A machine-learned model estimated all of the following values to approximate the stated functional; they are not calculations or measurements. Some random noise has been added.

Going by estimated r2SCAN, the work of separation for Al(111) on β-silicon nitride-type Si₃N₄(101̄0) with 6.8e14 atoms/cm² of manganese where the two meet (remark: not checked against measurements) should be 2.37 J m-2.
Estimated r²SCAN+rVV10 relaxed separation energy per unit area for the Rh(111)/Li₃PO₄(110) interface after the addition of 2.6 atoms of oxygen per square nanometre (remark: this method failed a lab check: a work of adhesion's change between two substrates): 0.7 J m-2.
The relaxed film-substrate work of separation obtained with estimated r²SCAN+rVV10 for the CoAl(110)/Mo-terminated Mo₃Si(001) interface after the addition of 4.9 atoms of titanium per square nanometre (remark: this method has passed no lab check, and failed one on pairs that react) is 3.3 J m-2.
Within the estimated r2SCAN approximation, the relaxed work of separation for the interface between Au(001) and OsO₂(110) containing 3.7 sulfur atoms per square nanometre (remark: not checked against measurements) takes the value 0.5 J m-2.
We consider the interface between Ir(111) and baddeleyite-type ZrO₂(1̄11) containing 1.4e15 boron atoms per square centimetre (remark: this method failed a lab check: a work of adhesion's change between two substrates), for which the estimated r²SCAN+rVV10 work of separation after relaxation is 2.1 J m-2.
For the work of separation after relaxation of TiC(001) covered first with 1.1e15 atoms/cm² of nitrogen and then with Tl(0001) (remark: this method has passed no lab check, and failed one on pairs that react), estimated r²SCAN+rVV10 yields 0.8 J m-2.
In estimated r²SCAN+rVV10, the relaxed separation energy per unit area associated with Ru(0001) bonded to OsO₂(110) with 5.0 atoms of hydrogen per square nanometre in between (remark: this method has passed no lab check, and failed one on pairs that react) is 1.75 J m-2.
